Approximate values: calculated results with some random noise added.

The approximate HSE06 result for the E$_{bind}$ (neutral pair from neutral constituents, energy released on pairing) of the La–N complex (La$_{\mathrm{Hf}}$–N$_{\mathrm{O}}$) in orthorhombic HfO$_{2}$ (Pca2$_{1}$, orthorhombic) is about 1.75 eV.
Turning to N on O's site next to N on O's site in HfSiO4 (I41/amd), the approximate HSE06 E$_{bind}$ (neutral pair from neutral constituents, energy released on pairing) amounts to 1.50 eV.
In the case of the Cl–vacancy complex (Cl$_{\mathrm{S}}$–V$_{\mathrm{Mo}}$) in 2H-MoS$_{2}$ (P6$_{3}$/mmc, hexagonal), the E$_{bind}$ (neutral pair from neutral constituents, energy released on pairing) from approximate HSE06 is 1.92 eV.
Within approximate HSE06, the E$_{bind}$ (neutral pair from neutral constituents, energy released on pairing) for the Zr–Zr complex (Zr$_{\mathrm{Ga}}$–Zr$_{\mathrm{Ga}}$) in β-Ga$_{2}$O$_{3}$ comes to about -0.2 eV.
As for F on O's site next to Lu on Hf's site in monoclinic HfO2 (P21/c), the E$_{bind}$ (neutral pair from neutral constituents, energy released on pairing) with approximate HSE06 comes out at about 5.2 eV.
Our approximate HSE06 estimate of the E$_{bind}$ (neutral pair from neutral constituents, energy released on pairing) for W on In's site next to interstitial H in InGaZnO4 (P2/m, an ordered alloy) is -0.01 eV.
Our approximate HSE06 estimate of the E$_{bind}$ (neutral pair from neutral constituents, energy released on pairing) for the Mg–Si complex (Mg$_{\mathrm{Ga}}$–Si$_{\mathrm{Ga}}$) in cubic GaP is about 2.07 eV.
We report the approximate HSE06 E$_{bind}$ (neutral pair from neutral constituents, energy released on pairing) for the As–P complex (As$_{\mathrm{Si}}$–P$_{\mathrm{Si}}$) in 4H-SiC (P6$_{3}$mc, hexagonal) as 0.02 eV.
Approximate HSE06 puts the E$_{bind}$ (neutral pair from neutral constituents, energy released on pairing) for the Li–Sc complex (Li$_{\mathrm{Al}}$–Sc$_{\mathrm{Al}}$) in 2H-AlN at 0.1 eV.
